Estimates, from a fitted model

For each compound: ML-estimated volume per atom [Å³/atom]; ML-estimated Young's modulus [gigapascals]
CdAs₂N₁₂Te₁₈O₆F₁₂ 21.5 22.8
Sc₁.₄Y₀.₆CCl₂ (P-3m1) 19.40 71
K₃SiMo₉Te₄₄S 32.0 29.4
Dy₀.₅Yb₀.₅AsO₄ 12.99 155
IAg₂ 26.2 25.8
cesium tetrabromogallate 37.4 13.3
PrCu₂In₂₀ 24.5 50
Ti₂AsP₄C₂O₁₇ 14.30 60
KTi2SiH4O9 11.11 92
Cs₂MgPbBr₈ 36.7 15.2
Zn₃C₉S₂O₁₀ 15.33 33.9
WP₀.₀₈As₁.₉₂ 16.76 242
NaSr₄(GaN₂)₃ 15.58 134
C₈H₃B₂F₄SrO₃ 12.23 26.2
Tm2Co3Si5 14.59 216
ScSn₂Os 19.77 149